Estimates for ideal, clean interfaces

surrogate r2SCAN+rVV10 run on α-V2C(010) with a γ′-Cu3Al(100) overlayer finished: work of separation = 3.7 J/m²